# Values estimated by a neural network for materials that may not exist (not simulated directly)

Na impurity in Al at T = 850 K | ML-r²SCAN | free energy of segregation to grain boundaries -0.76 eV
PbGe3Te4 (space group R3m), hydrogen at an interstitial site (H_i) | an ML model of the study of a defect (r²SCAN+rVV10, against HSE06's band edges) (remark: further charges may be stable) | defect's formation energy in mid-gap, under the growth that favours it 1.48 eV
Y3AgSn3 (space group C2/m) | ML-r²SCAN | plasma frequency 2.09 eV
NaZrInCu2S4 (space group Cm) | ML-HSE06+D3 | static dielectric constant 26.8
Pt5AuZn6 (space group Cmmm) | ML-r²SCAN | predicted band gap 0.00 eV
Sn3GeS8 (space group Immm), Ge on Sn's site | ML-r²SCAN with HSE06 band edges (remark: further charges may be stable) | transition level above valence band (+1/0) 0.13 eV
Ca3LaIn2 (space group Pmc21) | ML-r²SCAN | formation energy -0.45 eV per atom
hexagonal Ti5Si3(10-11) on orthorhombic SrBi2Ta2O9(110) | ML-r²SCAN+rVV10 (remark: this method failed a lab check) | work of separation 3.32 J/m²
Ba5Cr5O14 (space group P-3) | ML-r²SCAN+U | hole mass 14.2 m_e
GaTiO3F (space group P4/m), (121) surface | ML-r²SCAN | surface energy 0.74 J/m²
film of orthorhombic ScGe(010) on hexagonal MoS2(0001) | ML-r²SCAN+rVV10 with HSE06 band edges (remark: this method failed a lab check) | electron barrier 0.38 eV
La2CeAg6(11-21) (space group P6/mmm) | ML-r²SCAN | surface energy 0.87 J/m²
amorphous As10Sb6Sn8Se76 | ML-r²SCAN with HSE06's shift (remark: a learned potential made the glass; this method failed a lab check) | predicted Tauc gap 1.32 eV
crystalline RuW gate electrode on a-SiO2 | ML-r²SCAN (remark: a learned potential made the glass; this method failed a lab check) | effective work function 4.39 eV
Ca3CN3 (space group P4/mmm), substitutional oxygen impurity at the nitrogen site (ON), in the growth that favours it most | ML-r²SCAN with HSE06 band edges (remark: further charges may be stable) | formation energy with Fermi level in mid gap 0.26 eV
Sb36W28Se36 glass | ML-r²SCAN+rVV10 (remark: a learned potential made the glass) | density 7.84 g/cm³